Estimates, from a fitted model

# ML-estimated resistivity [μΩ·cm]
SmSi4Ru9 | 131
La5FeAl3 | 210
LiRu2O6 | 256
BaFeCoAs2 | 123
SmMgAl | 125
CrTa3Se10 | 300
hafnium phosphide (HfP) | 52
Eu2Mg3Sb7Ru9 | 119
NaAl0.9Ga0.1Ge | 1092
Zr2AlBr | 67
HoAl1.2Ni2As0.8C | 53
Ba2Re3O9 | 104
ErAg2Sb | 33.5
SrGe3Co | 43.7
Fm-3m Co23Mo6 | 50.1